Properties predicted by machine learning for real and hypothetical materials (not simulated directly).

ML-r2SCAN meta-GGA run on orthorhombic calcium thiosilicate (No. 62) finished: electronic permittivity = 4.08
ML-HSE06+D3 run on tetragonal ordered Mg0.5Zn0.5Te (No. 122) finished: formation energy = -0.76 eV per atom
ML-r2SCAN meta-GGA run on amorphous Si60Ti21Ta19 oxynitride with 35% N (remark: a learned potential made the glass) finished: formation energy = -2.20 eV/atom
ML-r2SCAN meta-GGA run on amorphous Co77Y14Zr9 (remark: a learned potential made the glass; the modulus is about 15% above a fully relaxed glass's) finished: Young's modulus = 105 GPa
ML-r2SCAN meta-GGA run on orthorhombic KFe2S3 (No. 63) finished: electronic permittivity by r2SCAN = 5.98
ML-r2SCAN meta-GGA run on tetragonal Mn2AlZn3Ga2 (No. 139) finished: predicted band gap = 0.00 eV
ML-r2SCAN meta-GGA run on AlSb(110) contacted by Y5Sn3 finished: interface energy = -0.22 J/m²
ML-r2SCAN meta-GGA run on ScGaSiO5 (Cc) (remark: without LO-TO splitting) finished: highest zone-center phonon = 1001 cm⁻¹